{"compound": "Zr3BSb", "space_group": "Cmcm, No. 63", "method": "ML-r²SCAN+rVV10", "plasma energy [eV]": 3.23}
{"compound": "MgMn2MoO6", "space_group": "P21, No. 4", "method": "ML-r²SCAN+U", "estimated energy band gap [eV]": 1.15}
{"compound": "Ba3Hf2Mo7O19", "space_group": "P-1, No. 2", "method": "ML-HSE06", "estimated energy band gap [eV]": 1.59}
{"compound": "MgNiO2", "space_group": "Cmcm, No. 63", "system": "(0 1 0) facet, from the bulk band edges", "method": "ML-HSE06", "valence band maximum below the vacuum level [eV]": 5.43}
{"compound": "TaZr2N2", "space_group": "C2/m, No. 12", "system": "neutral N vacancy (V_N), N-rich", "method": "ML-r2SCAN", "formation energy E_f [eV]": 3.61}
{"compound": "amorphous Nb55B27Ti14Zr4 oxide", "method": "ML-r²SCAN+rVV10", "remark": "a learned potential made the glass", "modulus of elasticity in tension [GPa]": 69}
{"compound": "Ba3Rh7In2", "space_group": "R-3m", "method": "ML-r2SCAN", "estimated energy band gap [eV]": 0.00}
{"compound": "ScGa contact to AlSb(001)", "method": "ML-r2SCAN", "interfacial energy per unit area (γ_int) [J m-2]": 0.13}
{"compound": "Ti2Pd contact to Ga2AsP(001)", "method": "ML-r²SCAN with HSE06 band edges", "remark": "this method failed a lab check", "electron injection barrier [eV]": 0.91}
{"compound": "GaAs0.5Sb0.5/Hg0.4375Cd0.5625Se on GaSb(110)", "method": "ML-HSE06+SOC", "remark": "this method failed a lab check", "ΔEv (first layer relative to the second layer) [eV]": 0.87}
{"compound": "SiH10C8O12", "space_group": "P-1, No. 2", "method": "ML-r²SCAN+rVV10", "compression modulus [GPa]": 23.1}
{"compound": "non-crystalline Sb11S67Ga22", "method": "an ML model of a learned potential", "density [g cm⁻³]": 3.31}
{"compound": "La5Cu2Ag5", "space_group": "C2/m, No. 12", "system": "(1 1 0) facet", "method": "ML-RPBE", "sulfur adsorption energy calculated with the RPBE functional [eV]": -3.01}
{"compound": "amorphous Ge31Si7S29Te33", "method": "ML-r²SCAN+D3", "remark": "a learned potential made the glass", "estimated band gap Eg excluding band-tail states [eV]": 1.31}
{"compound": "SiCr2Al3", "space_group": "P4/mmm, No. 123", "method": "ML-r2SCAN", "shear elastic modulus [GPa]": 76}
{"compound": "NaYS2(0001) [R-3m] on NaN3(01-12) [R-3m]", "method": "ML-r²SCAN+rVV10 with HSE06 band edges", "ΔEv (film relative to the substrate) [eV]": 1.18}